Estimated by a model fitted to DFT

At the estimated r2SCAN+rVV10 level, the LaNi2(111) (Fd-3m)/WN(0001) (P-6m2) interface shows an interface separation energy of 4.18 J/m².
At the estimated r2SCAN+rVV10 level, the BeO2H2(001) (P212121)/SnF3(100) (Fm-3m) interface shows an interface separation energy of 0.88 J/m².
According to estimated r2SCAN+rVV10, the NiTe2(0001) (P-3m1)/Pd3Te2(110) (Cmcm) interface has an interface separation energy of 1.04 J/m².
At the estimated r2SCAN+rVV10 level, the GaSe(0001) (P63/mmc)/Y2GeO5(20-1) (C2/c) interface shows an interface separation energy of 0.37 J/m².
According to estimated r2SCAN+rVV10, the HfN(100) (Fm-3m)/Mo2B(101) (I4/mcm) interface has an interface separation energy of 3.46 J/m².
At the estimated r2SCAN+rVV10 level, the Ti2GaC(0001) (P63/mmc)/Li(100) (Im-3m) interface shows an interface separation energy of 1.94 J/m².
At the estimated r2SCAN+rVV10 level, Ca(001) on a Mo2C(101) substrate (remark: this method has passed no lab check, and failed one on pairs that react) shows a work of interfacial separation per unit area of 2.28 J/m².
According to estimated r2SCAN+rVV10, Ce(111) on Ca-ended CaSnO3(010) (orthorhombic perovskite structure) (remark: this method failed a lab check: a work of adhesion's change between two substrates) has a work of interfacial separation per unit area of 1.6 J/m².
According to estimated r2SCAN+rVV10, the Al(100) (Fm-3m)/TmMg(100) (Pm-3m) interface has an interface separation energy of 2.48 J/m².
At the estimated r2SCAN+rVV10 level, the TiAl(101) (P4/mmm)/HfO2(110) (Fm-3m) interface (remark: this method failed a lab check: work of separation) shows an interface separation energy of 1.95 J/m².
At the estimated r2SCAN+rVV10 level, the NiF2(100) (P42/mnm)/HfSiO4(110) (I41/amd) interface shows an interface separation energy of 1.97 J/m².
According to estimated r2SCAN+rVV10, the Nb5Te4(100) (I4/m)/Zr3GeO8(101) (I-42m) interface (remark: this method failed a lab check: work of separation) has an interface separation energy of 0.83 J/m².
According to estimated r2SCAN+rVV10, Pm-3n V3Ge(110) on Pm-3m HfRu(110) has an interface separation energy of 4.61 J/m².
According to estimated r2SCAN+rVV10, the Y2BiO2(001) (I4/mmm)/NiTe2(0001) (P-3m1) interface has an interface separation energy of 2.05 J/m².
According to estimated r2SCAN+rVV10, the Li(110) (Im-3m)/VH2(111) (Fm-3m) interface has an interface separation energy of 1.45 J/m².
At the estimated r2SCAN+rVV10 level, the TiIr3(111) (Pm-3m)/CuBSe2(103) (I-42d) interface (remark: this method failed a lab check: work of separation) shows an interface separation energy of 1.85 J/m².